Surrogate-model predictions (not first-principles results).

amorphous Hf62Si31Sc7 oxide / ML-r²SCAN (remark: a learned potential made the glass) / static dielectric constant: 13
amorphous Zr–Hf–Ti–O (18 at.% Zr, 8.3 at.% Hf, 7 at.% Ti and 66.7 at.% O) / ML-r²SCAN (remark: a learned potential made the glass) / static dielectric constant: 23
amorphous Ta–Ga–Hf–O (22.2 at.% Ta, 7.4 at.% Ga, 1.2 at.% Hf and 69.1 at.% O) / ML-r²SCAN (remark: a learned potential made the glass) / static dielectric constant: 16
amorphous Zn–Sn–Al–Si–O (18.4 at.% Zn, 10.6 at.% Sn, 8.6 at.% Al, 3.3 at.% Si and 59.1 at.% O) / ML-r²SCAN (remark: a learned potential made the glass) / static dielectric constant: 12
amorphous Te–La–O (27.9 at.% Te, 6.5 at.% La and 65.6 at.% O) / ML-r²SCAN (remark: a learned potential made the glass) / static dielectric constant: 20
amorphous Y–Si–Al–O (21.9 at.% Y, 11.3 at.% Si, 4.5 at.% Al and 62.3 at.% O) / ML-r²SCAN (remark: a learned potential made the glass) / static dielectric constant: 13
amorphous AlGeAsSe (atomic ratio Al:Ge:As:Se = 7:6:4:83) / ML-r²SCAN (remark: a learned potential made the glass) / static dielectric constant: 9
amorphous Si–La–Ba–O (18.4 at.% Si, 15.8 at.% La, 2.6 at.% Ba and 63.2 at.% O) / ML-r²SCAN (remark: a learned potential made the glass) / static dielectric constant: 13
amorphous Fe71Ca29 oxide / ML-r²SCAN (remark: a learned potential made the glass) / static dielectric constant: 14
amorphous Al55Mg25Pt20 oxide / ML-r²SCAN (remark: a learned potential made the glass) / static dielectric constant: 10
amorphous Si69Co22Y9 oxynitride with 21% N / ML-r²SCAN (remark: a learned potential made the glass) / static dielectric constant: 7.4
amorphous La–Zr–Al–O (17.2 at.% La, 13.4 at.% Zr, 6.7 at.% Al and 62.7 at.% O) / ML-r²SCAN (remark: a learned potential made the glass) / static dielectric constant: 22